Approximate values from a learned model for real and hypothetical materials

compound; symmetry; case; theory; remark; result
HfSc2VCuPt6; R3m; neutral Pt vacancy, Pt-rich; ML-DFT (r2SCAN); -; formation energy E_f 2.17 eV
R-3c Cr2O3(0001) on Fm-3m SrGe(100); -; -; ML-r2SCAN+rVV10 with HSE06 band edges; -; VBO (Cr₂O₃ relative to SrGe) -2.94 eV
AgNbO₃–BaSnO₃ heterointerface on KTaO₃(001); -; -; an ML model of a dielectric-dependent hybrid + spin-orbit coupling; this method failed a lab check; VBO (AgNbO₃ relative to BaSnO₃) 1.28 eV
CrN; P4/mmm; (111) surface; ML-DFT (r2SCAN); -; DFT-r2SCAN adsorption energy of atomic hydrogen -0.82 eV
a-B₀.₅Si₀.₅O₀.₇N₀.₇/GaN; -; -; ML-r2SCAN with hybrid band edges; "a learned potential made the glass; this method failed a lab check"; CBO (B₀.₅Si₀.₅O₀.₇N₀.₇ relative to GaN) 3.64 eV
LaTl8Te6; R-3; -; ML-r2SCAN+rVV10; -; estimated band gap 0.00 eV
CaCoSi; P4/nmm; (0 0 1) facet; ML-DFT (r2SCAN); -; adsorption energy of CO calculated with the r²SCAN functional -1.46 eV
NaP; P2₁2₁2₁; N atom occupying a P lattice site (NP); ML-r2SCAN with HSE06 band edges; further charges may be stable; E(-1/0) - E_VBM 1.44 eV
Pt₃Sn(111)/PtTe₂ monolayer contact; -; -; ML-r2SCAN+rVV10 with HSE06 band edges; this method failed a lab check; n-type barrier height 0.86 eV
FeTi₆TaO₁₆; C2/m; -; ML-r2SCAN+U; -; estimated band gap 2.23 eV
Hf₃SnO₈; P-1; vacancy-mediated O self-diffusion, ion charge: -2, path: the easiest; ML-r2SCAN on a learned potential's paths; -; activation energy for migration 0.89 eV
amorphous SiO2/HfO2 with an oxide layer of 75% Pa and 25% Ho; -; -; ML-DFT (r2SCAN); "a learned potential made the glass; this method failed a lab check; the HfO2 is largely crystalline"; Vth change -0.149 V